ML estimates for real and hypothetical materials (not simulated directly).

NbO on Si (111), with segregated Ga / ML-DFT (r2SCAN) / interface energy: -0.3 J/m²
rhombohedral NaHF2 (01-12) covered by cubic NbO (110) / ML-r2SCAN+rVV10 with HSE06 band edges (remark: this method failed a lab check) / electron barrier: 1.4 eV
Ca4Hf4Te3SO24 (No. 156) / ML-DFT (r2SCAN) / hole mass: 6 m_e
AgH2Sr6 (C2/c) / ML-r2SCAN+rVV10 / predicted band gap: 0.0 eV
HfMgCuAgS4 (No. 1) / ML-DFT (r2SCAN) / static dielectric constant: 14
K2Ag (No. 194), (10-13)-oriented surface / ML-r2SCAN+rVV10 / work function: 2.3 eV
C10H18N2O3 (P21), (100) surface, from the bulk band edges / ML-DFT (r2SCAN) / ionization potential: 5.5 eV
AlPaS4 (No. 141), (100)-oriented surface / ML-DFT (r2SCAN) / ionization potential: 6.5 eV
MgSeO4 (No. 82), (123)-oriented surface / ML-DFT (r2SCAN) / surface energy: 0.5 J/m2
amorphous (In2O3)0.595(SnO2)0.276(Al2O3)0.129 / ML-r2SCAN with HSE06's shift (remark: a learned potential made the glass; this method failed a lab check) / predicted Tauc gap: 2.3 eV
GaFe10Ni12Sn (No. 25), Ga_Fe + Fe_Ga antisite pair, charge: 0 / ML-DFT (r2SCAN) / energy to exchange two nearby atoms: -0.1 eV
trigonal MgCl2 (0001)/monoclinic Zn3Mo2O9 (001) interface / ML-r2SCAN+rVV10 (remark: this method failed a lab check) / work of separation: 0.2 J/m²